Neural-network predictions

Calculations on orthorhombic BeBa2As2 (space group No. 72) with ML-r2SCAN yield a shear modulus of 22 GPa.

With ML-r2SCAN, we obtain for tetragonal W4GeMo7 (space group No. 99) a bulk modulus of 276 GPa.

Calculations on BeAu/SiGe(100) with ML-r2SCAN with HSE06 band edges (remark: this method failed a lab check) yield an electron barrier of 0.8 eV.

Calculations on cubic RuCsFr2Br6 (space group No. 225) with ML-r2SCAN yield a mean electron mass of 8 electron masses.